At the ML-r2SCAN level, an Au$_2$Ga/GaN(0001) stack shows an interface energy of 0.93 J/m². According to ML-r2SCAN, a Mo$_3$Ge/Si(001) stack has an interface energy of 1.23 J/m². According to ML-r2SCAN, a Sc$_5$Si$_3$/β-Ga$_2$O$_3$(100) stack has an interface energy of -3.91 J/m². At the ML-r2SCAN level, a W$_5$Si$_3$/c-BN(110) stack shows an interface energy of 3.94 J/m². At the ML-r2SCAN level, an Ir$_2$Si/N-terminated diamond(110) stack shows an interface energy of 5.02 J/m². At the ML-r2SCAN level, a NbSi$_2$/Cd$_2$SeTe(110) stack shows an interface energy of 1.50 J/m². According to ML-r2SCAN, an AgZn/InGaAs$_2$(110) stack has an interface energy of 0.66 J/m². According to ML-r2SCAN, Os on diamond(111) has an interface energy of 4.30 J/m². According to ML-r2SCAN, a Mo$_3$S$_4$/β-Ga$_2$O$_3$(100) stack has an interface energy of 1.23 J/m². At the ML-r2SCAN level, a TaB/GaSb(110) stack shows an interface energy of 1.84 J/m². According to ML-r2SCAN, an YPd$_3$/ZnS(001) stack has an interface energy of 0.01 J/m². According to ML-r2SCAN, a Ti$_2$Ga$_3$/InP(001) stack has an interface energy of 0.42 J/m².